Estimated by a model fitted to DFT

With ML-r2SCAN+rVV10, we obtain for tetragonal Ti$_{2}$N(210) on top of hexagonal Si$_{3}$N$_{4}$(10-10) (remark: this method failed a lab check: work of separation) a work of separation of 3.35 J/m².